Surrogate-model predictions (not first-principles results).

Within ML-r2SCAN+rVV10 with HSE06 band edges, orthorhombic Si2N2O(010) contacted by monoclinic Pd5B2(100) (remark: this method failed a lab check) is found to have an n-type SBH of 4.40 eV.
Within ML-r2SCAN+rVV10 with HSE06 band edges, Fm-3m Cu(110) on I-42d CuAlTe2(103), fit 4 (remark: this method failed a lab check) is found to have an n-type SBH of 1.49 eV.
cubic CaS(100) contacted by cubic ScAl3(100) was studied in ML-r2SCAN+rVV10 with HSE06 band edges (remark: this method failed a lab check), where its n-type SBH equals 0.62 eV.
tetragonal PbF4(001) contacted by orthorhombic PtSi(100) was studied in ML-r2SCAN+rVV10 with HSE06 band edges (remark: this method failed a lab check), where its n-type SBH equals -0.03 eV.
Within ML-r2SCAN+rVV10 with HSE06 band edges, tetragonal ZrO2(001) contacted by D03 LaMg3(111) (remark: this method failed a lab check) is found to have an n-type SBH of 0.75 eV.
R-3m LiPb(11-20) on Fm-3m PbS(100), fit 2 was studied in ML-r2SCAN+rVV10 with HSE06 band edges (remark: this method failed a lab check), where its n-type SBH equals -0.34 eV.
Fm-3m VN(100) on P21/m HfS3(001) was studied in ML-r2SCAN+rVV10 with HSE06 band edges (remark: this method failed a lab check), where its n-type SBH equals 0.11 eV.
Within ML-r2SCAN+rVV10 with HSE06 band edges, cubic BAs(111)B contacted by cubic TaN(100) (remark: this method failed a lab check) is found to have an n-type SBH of 1.64 eV.
monoclinic Ba3As14(010) contacted by cubic Co2MnSi(111) was studied in ML-r2SCAN+rVV10 with HSE06 band edges (remark: this method failed a lab check), where its n-type SBH equals 1.02 eV.
P-6m2 WC(11-20) on Fm-3m BaO(100) was studied in ML-r2SCAN+rVV10 with HSE06 band edges (remark: this method failed a lab check), where its n-type SBH equals 0.21 eV.
tetragonal MnF2(100) contacted by CsCl-type PrHg(110) was studied in ML-r2SCAN+rVV10 with HSE06 band edges (remark: this method failed a lab check; 4f levels left out), where its n-type SBH equals 1.61 eV.
hexagonal MoTe2(0001) contacted by trigonal SiTe2(0001) was studied in ML-r2SCAN+rVV10 with HSE06 band edges (remark: this method failed a lab check), where its n-type SBH equals 0.77 eV.
Within ML-r2SCAN+rVV10 with HSE06 band edges, half-Heusler LiAlSi(110) contacted by cubic LaSe(100) (remark: this method failed a lab check) is found to have an n-type SBH of 0.20 eV.
Within ML-r2SCAN+rVV10 with HSE06 band edges, trigonal MgI2(01-11) contacted by cubic Laves phase PrPt2(100) (remark: this method failed a lab check; 4f levels left out) is found to have an n-type SBH of 1.55 eV.
Within ML-r2SCAN+rVV10 with HSE06 band edges, orthorhombic BaGeO3(001) contacted by tetragonal CrO2(100), lattice match 2 (remark: this method failed a lab check) is found to have an n-type SBH of 3.19 eV.
P-6m2 NbN(10-12) on R-3m Bi2Se3(0001) was studied in ML-r2SCAN+rVV10 with HSE06 band edges (remark: this method failed a lab check), where its n-type SBH equals -0.68 eV.
Within ML-r2SCAN+rVV10 with HSE06 band edges, α-SnWO4(010) contacted by B2 PrMg(111) (remark: this method failed a lab check; 4f levels left out) is found to have an n-type SBH of -0.08 eV.
cubic ZrO2(110) contacted by orthorhombic NiSi(001) was studied in ML-r2SCAN+rVV10 with HSE06 band edges (remark: this method failed a lab check), where its n-type SBH equals 0.88 eV.
Within ML-r2SCAN+rVV10 with HSE06 band edges, cubic ZnAl2O4(100) contacted by hexagonal NiSb(10-10), lattice match 3 (remark: this method failed a lab check) is found to have an n-type SBH of 2.21 eV.
cubic MgSe(100) contacted by hexagonal Ti(0001) was studied in ML-r2SCAN+rVV10 with HSE06 band edges (remark: this method failed a lab check), where its n-type SBH equals -0.30 eV.
tetragonal ZrO2(001) contacted by C49 ZrSi2(001), lattice match 2 was studied in ML-r2SCAN+rVV10 with HSE06 band edges (remark: this method failed a lab check), where its n-type SBH equals 1.00 eV.
Within ML-r2SCAN+rVV10 with HSE06 band edges, rhombohedral Ga2O3(0001) contacted by trigonal Co2AlSi2(01-11) (remark: this method failed a lab check) is found to have an n-type SBH of 0.70 eV.
tetragonal MnF2(100) contacted by monoclinic Pd5B2(100) was studied in ML-r2SCAN+rVV10 with HSE06 band edges (remark: this method failed a lab check), where its n-type SBH equals 2.67 eV.
Within ML-r2SCAN+rVV10 with HSE06 band edges, tetragonal ZnF2(100) contacted by cubic RuAl(111), lattice match 2 (remark: this method failed a lab check) is found to have an n-type SBH of 1.51 eV.
Within ML-r2SCAN+rVV10 with HSE06 band edges, tetragonal Bi2O2Te(101) contacted by α-Al(110) (remark: this method failed a lab check) is found to have an n-type SBH of -0.66 eV.
zinc-blende BeTe(110) contacted by monoclinic Pd7Se2(001) was studied in ML-r2SCAN+rVV10 with HSE06 band edges (remark: this method failed a lab check), where its n-type SBH equals 1.60 eV.
Within ML-r2SCAN+rVV10 with HSE06 band edges, cubic CdS(100) contacted by NaCl-type ErAs(100) (remark: this method failed a lab check; 4f levels left out) is found to have an n-type SBH of 0.55 eV.
Within ML-r2SCAN+rVV10 with HSE06 band edges, Pa-3 PdAs2(110) on I-42d CuNiSe2(101) (remark: this method failed a lab check) is found to have an n-type SBH of 0.57 eV.
Fm-3m ZrN(100) on R-3c Cr2O3(0001) was studied in ML-r2SCAN+rVV10 with HSE06 band edges (remark: this method failed a lab check), where its n-type SBH equals 1.22 eV.
Within ML-r2SCAN+rVV10 with HSE06 band edges, Fd-3m LaRh2(111) on Ia-3 Y2O3(110) (remark: this method failed a lab check) is found to have an n-type SBH of 1.43 eV.
Within ML-r2SCAN+rVV10 with HSE06 band edges, monoclinic HfZrO4(001) [ferroelectric hafnia (100)] contacted by tetragonal TaAs(001) (remark: this method failed a lab check) is found to have an n-type SBH of 1.30 eV.
Within ML-r2SCAN+rVV10 with HSE06 band edges, rhombohedral InSe(0001) contacted by face-centered cubic Ag(111) (remark: this method failed a lab check) is found to have an n-type SBH of -0.28 eV.